Machine-learning estimates, not calculations

Formula; Functional; Remark; Work of separation [J/m²]
Pt₂Te₃ (0001)/KN₃ (100); ML-predicted r²SCAN+rVV10; this method failed a lab check: work of separation; 0.23